Neither calculated nor measured, every value below is a machine-learned model's estimate of what the named method would find. Some random noise has been added.

The entry for the Cr–Mn complex (Cr(i)–Mn(In)) in InP records the ML-HSE06 binding energy of the complex (neutral defects, > 0 is attractive) as 2.1 eV.
In the ML-r2SCAN description of the Cu (001)/TaN-ended Ta2N (-12-11) interface after the addition of 3.9 atoms of manganese per square nanometre (remark: not checked against measurements), the relaxed film-substrate work of separation is 3.3 J m-2.
Result for a complex of a Ge vacancy and a Nb atom occupying a Ge lattice site in zinc blende GeSi (F-43m, cubic, alloy in an ordered configuration), ML-HSE06 level, binding energy of the complex (neutral pair from neutral constituents, positive if bound): about 2.7 eV.
Method: ML-r²SCAN+rVV10; property: relaxed work of separation; structure: the Ta (110)/TiN (001) stack with 1.1e15 atoms/cm² of fluorine between the layers (remark: this method has passed no lab check, and failed one on pairs that react); value: 1.16 J m-2.
